ML-HSE06 gives BaYAlSe4 (space group P21/m) an estimated band gap of 2.13 eV.
ML-r²SCAN predicts that the HfPt3/AlGaSb2(110) interface has an interface energy E_int of 0.61 J m⁻².
ML-r²SCAN predicts that C5O7Ru11Ti6 (10-14) (space group R3m, #160) has a workfunction of 4.27 eV.
ML-r²SCAN gives a stack with a mixed oxide of silver (50%) and titanium (50%) between amorphous SiO2 and amorphous HfO2 (remark: a learned potential made the glass; this method failed a lab check; the HfO2 is largely crystalline) a threshold voltage shift of -0.639 V.
ML-HSE06 predicts that GeH2MnO7Si (space group C2/c, #15) has an estimated band gap of 4.59 eV.
ML-r²SCAN gives CuGaTiZr (space group F-43m, #216) a formation energy per atom of -0.32 eV per atom.
ML-HSE06 gives HgPSbSn (space group I212121, #24) an estimated band gap of 0.00 eV.
ML-r2SCAN+rVV10 with HSE06 band edges predicts that Pt3Sn(111) on rutile-type TiO2(110) has an E_c − E_F at the interface of 0.59 eV.
ML-r²SCAN gives ordered Ge0.125Si0.875P (112) (space group P-4m2, #115) an E_surf of 1.09 J m⁻².
ML-r²SCAN predicts that the H_C + C_H antisite pair in C3H5N7O7 (space group Pc, #7) (charge: 0) has an energy required to interchange two atoms on nearby lattice sites of 0.61 eV.
ML-r2SCAN+rVV10 with HSE06 band edges predicts that δ-NbN(100) on α-Li3N(10-10) (remark: this method failed a lab check) has an E_c − E_F at the interface of 0.18 eV.
ML-r2SCAN+rVV10 predicts that P4/nmm SrHBr(001) on P63/mmc Mg(0001), fit 3 (remark: this method failed a lab check) has a W_sep of 0.28 J m⁻².